Learned estimates of DFT results for real and hypothetical materials

| Compound | Symmetry | Theory | Result |
|---|---|---|---|
| CuCrV₆ | Amm2 | ML-DFT (r2SCAN) | lowest plasma frequency 3.0 eV |
| Mo₂MgCdN₄ | P3̄m1 | ML-DFT (r2SCAN) | cohesive energy 4.8 eV/atom |
| Fe₆Si₂B | P6̄2m | ML-DFT (r2SCAN) | mean sound speed 4.3 km/s |
| ScSbO₃ | R3m | ML-r2SCAN shifted to the HSE06 gap | Abbe number 26 |
| Mg₉CoH₃Rh₁₄ | Cmmm | ML-DFT (r2SCAN) | largest spin moment within a sphere 2.4 μB |
| Mg₈Sr₃Zn | P3m1 | ML-DFT (r2SCAN) | interband ε2 (0.5 eV) 126 |
| La2RhGe3 | P63/mmc | ML-DFT (r2SCAN) | plasmonic quality −ε1/ε2 at 633 nm 0.0 |
| Pt₇Si₃ | C2/m | ML-DFT (r2SCAN) | resistivity times mean free path 26 ×10⁻¹⁶ Ω m² |
| MgMnSe₂O₈ | I4̄m2 | ML-r2SCAN+U and HSE06 | highest polar longitudinal frequency 973 cm-1 |
| Al₄PtPd₃La₂ | P4̄m2 | ML-DFT (r2SCAN) | highest plasma frequency 4.9 eV |
| Ir₁₇Ge₂₂ | I4̄2d | ML-DFT (r2SCAN) | states at the Fermi level 0.23 per eV per atom |
| SnMg₄Ba₆As₄P₄ | P1̄ | ML-r2SCAN+rVV10 and r2SCAN | electron polaron binding 29 meV |